Estimated by a model fitted to DFT

Task: estimate the ML-predicted r2SCAN result for interstitial S diffusion in ZrSiO4 (I41/amd) (zircon-type, charge +2).
Answer: kinetic barrier to long-range diffusion 1.38 eV

Task: estimate the estimated HSE06 result for substitutional Re on the Mo site immediately neighbouring the Ti-on-Mo substitution in bulk 2H-MoS2.
Answer: E_B (neutral) 1.28 eV

Q: What does ML-HSE06 give for interstitial Co next to interstitial N in diamond cubic Si?
A: The fixed-charge binding energy for Co_i(+1) + N_i(0) → Co_i–N_i(+1) is 0.89 eV.

Q: What does ML-predicted HSE06 give for the La_Zr-Co_i pair in Hf0.5Zr0.5O2 in hafnia's polar orthorhombic form, with Hf and Zr in alternate (001) planes?
A: The pair binding energy at total charge -2 is 0.26 eV.

Q: What does estimated HSE06 give for a complex of Ag occupying one Sn site and substitutional Be on the Sn site at nearest-neighbour separation in rutile SnO2?
A: The neutral complex dissociation energy is 1.5 eV.

Task: estimate the estimated HSE06 result for the As-on-O substitution and Si on the Al sublattice side by side in α-Al2O3.
Answer: energy lowering upon pairing, As_O(-1) + Si_Al(-1) → As_O–Si_Al(-2) 1.18 eV

Task: estimate the ML-predicted HSE06 result for Sr on Hf's site next to Y on Si's site in zircon-type HfSiO4 (remark: shallow levels aren't counted).
Answer: transition level above valence band (+2/+1) 0.05 eV

Task: estimate the ML-estimated HSE06 result for one B atom in place of a host Hf atom immediately neighbouring a single La atom replacing Hf in monoclinic HfO2.
Answer: binding energy of the complex formed via B_Hf(0) + La_Hf(-1) → B_Hf–La_Hf(-1) 1.27 eV

Q: What does estimated HSE06 give for a Mn_Mg substitution next to Sc on the Mg site in MgO (Fm-3m)?
A: The equilibrium binding energy at mid-gap is 0.09 eV.

Q: What does ML-predicted HSE06 give for Nb occupying one Ga site and a single Cl atom replacing P side by side in zinc-blende GaP (F-43m) (remark: shallow levels aren't counted)?
A: The transition level for +1/0 relative to the VBM is 1.62 eV.

Task: estimate the ML-predicted HSE06 result for substitutional As on the O site and one Zr atom in place of a host Ga atom side by side in β-Ga2O3.
Answer: neutral complex dissociation energy 1.79 eV

Task: estimate the surrogate HSE06 result for the S_C-Cl_i complex in cubic diamond (C) (remark: shallow levels aren't counted).
Answer: 0/-1 level, VBM-referenced 4.29 eV